Estimates from a network trained on simulations for possibly hypothetical materials

We ran ML-hybrid DFT (HSE06) on Nb7GeAs7O37 [#129] and found that its high-frequency dielectric constant is 3.76.
When Fe(O2)F2 [#2] is calculated with ML-hybrid DFT (HSE06), the high-frequency dielectric constant is 2.24.
When Li2ScTa3O10 [#33] is calculated with ML-DFT (r2SCAN), the high-frequency dielectric constant is 4.55.
We ran ML-hybrid DFT (HSE06) on LaYScAlSe6 [Cmcm] and found that its high-frequency dielectric constant is 6.80.
We ran ML-hybrid DFT (HSE06) on RbY3F10 [Fm-3m] and found that its high-frequency dielectric constant is 2.28.
When Cd3Ga2S6 [R3] is calculated with ML-DFT (r2SCAN), the electronic part of the relative permittivity at the r²SCAN level is 5.29.
When MgGeN2 [#29] is calculated with ML-DFT (r2SCAN), the high-frequency dielectric constant is 4.60.
When Ba3In2(AsO4)4 [P21/c] is calculated with ML-DFT (r2SCAN), the high-frequency dielectric constant is 3.12.
When Li2Sc2W3TeO16 [#3] is calculated with ML-DFT (r2SCAN), the electronic part of the relative permittivity at the r²SCAN level is 4.33.
When HgRhF6 [#148] is calculated with ML-hybrid DFT (HSE06), the high-frequency dielectric constant is 3.05.
We ran ML-hybrid DFT (HSE06) on Y3TaO7 [#2] and found that its high-frequency dielectric constant is 4.00.
We ran ML-r2SCAN and r2SCAN+rVV10 on RbYTe2 [#166] and found that its high-frequency dielectric constant is 5.75.